Estimates, from a fitted model

For each compound: ML-estimated formation energy [eV/atom]; ML-estimated volume per atom [Å³ per atom]; ML-estimated polycrystalline shear modulus [GPa]
sodium sulfide (Na₂S₃): -0.84, 22.4, 11.7
Ag10B7: 0.20, 13.13, 42.1
NiH₁₂Br₂O₆: -0.99, 10.46, 11.3
LuO: -3.09, 13.05, 94
V₆Br₄Cl₂ (space group No. 14): -0.96, 21.3, 14.5
chromium sulfide (CrS₂): -0.76, 16.58, 44.7
Li₂Tl₄Se₆CO₂₁: -1.08, 15.36, 13.9
Bi₄As₄S₃O₂₃: -1.43, 13.45, 30.1
DyTi7O12: -3.28, 10.79, 81
Sr2ScVO6: -3.31, 12.52, 82
cobalt silver oxide (CoAgO₄): -0.46, 12.40, 25.9
Ir3Sb (space group Pm-3n): -0.07, 15.54, 94
CoSn₁.₀₁Ni₀.₉₉ intermetallic: -0.15, 13.66, 64
OSb2: -0.70, 22.1, 25.3
LuSe₄P: -0.93, 25.9, 16.3
sodium zinc nitride (NaZnN): -0.23, 12.94, 53
zinc copper oxide (Zn₂Cu₃O₅): -1.14, 10.75, 38.7
ZrZn2O4: -2.67, 11.71, 62
ClF₄: -0.81, 15.39, 5.4
K(CuTe)2: -0.49, 25.5, 12.3
HfAl₂Ni intermetallic: -0.63, 15.42, 85
cerium silicide (CeSi₃): -0.54, 18.33, 61
CeHg₃ intermetallic: -0.44, 24.3, 18.9
sodium nitride (NaN₂): -0.06, 13.56, 15.6
CeGeO₄: -2.84, 12.67, 64
CaTiAlO₄F: -3.49, 11.53, 68
Hf4Pb: -0.25, 22.1, 48.8
zirconium bromide (ZrBr₄): -1.58, 33.3, 6.2
gold fluoride (AuF) (space group No. 138): -0.56, 17.58, 6.7
La11O20: -3.49, 15.64, 54
yttrium mercury chloride (Y₃Hg₂Cl₁₁): -2.08, 28.0, 8.8
CaCd2F6: -3.02, 13.33, 33.2